Predictions of a model fitted to DFT for real and hypothetical materials:

According to ML-r2SCAN+U, the (1 0 0) surface plane of LiCrGe2O6 pyroxene (from the bulk band edges) has an E_vac − E_VBM of 6.50 eV. At the ML-DFT-HSE06 level, the (0 1 0) surface plane of SrRbVO4 (Pnma) (from the bulk band edges) shows an E_vac − E_VBM of 7.04 eV. At the ML-DFT-HSE06 level, the (201) surface of KSnF3 (P213) (from the bulk band edges) shows an E_vac − E_VBM of 6.13 eV. At the ML-DFT-HSE06 level, the (111) surface of Ba6BiSb2As (P21/c) (from the bulk band edges) shows an E_vac − E_VBM of 2.92 eV. At the ML-DFT-HSE06 level, the (001) surface of KH2PS2 (Pnma) (from the bulk band edges) shows an E_vac − E_VBM of 6.12 eV. According to ML-DFT-r2SCAN, the (0 2 1) surface plane of AlC2P (Pmc2_1) (from the bulk band edges) has an E_vac − E_VBM of 5.54 eV. At the ML-DFT-HSE06 level, the (1 -1 0) surface plane of KSbBrF3 (P-1) (from the bulk band edges) shows an E_vac − E_VBM of 6.78 eV. At the ML-DFT-r2SCAN level, the (1 0 0) surface plane of BaDy2PdO5 (P4/mbm) (from the bulk band edges) (remark: 4f levels left out) shows an E_vac − E_VBM of 3.18 eV. According to ML-DFT-HSE06, the (001) surface of AgSe (Pbca) (from the bulk band edges) has an E_vac − E_VBM of 5.58 eV. According to ML-DFT-r2SCAN, the (1 0 1) surface plane of SrLa2Ga2O7 (I4/mmm) (from the bulk band edges) has an E_vac − E_VBM of 4.78 eV. According to ML-DFT-HSE06, the (110) surface of Sc2Hf2O7 (Fd-3m) (from the bulk band edges) has an E_vac − E_VBM of 6.61 eV. According to ML-DFT-r2SCAN, the (001) surface of Na10O3Br4 (I4/mmm) (from the bulk band edges) has an E_vac − E_VBM of 4.19 eV.